Estimates, from a fitted model

For each compound: ML-estimated atomic volume [Å³]; ML-estimated bulk modulus B [GPa]; ML-estimated enthalpy of formation [eV/atom]
BaMnSiO4 = 14.75 86 -3.0
Na9Ge3As7 = 24.9 27.2 -0.44
HoAl3Bi4O12 = 13.08 106 -2.4
SrHgC4N4 = 21.0 17.2 0.05
MnH8C4N2O4 = 9.96 21.0 -0.66
In5Fe2Te2 = 23.2 54 -0.17
RbLi2Be2F7 = 13.05 27.5 -3.4
Zn5C3 = 11.55 142 0.23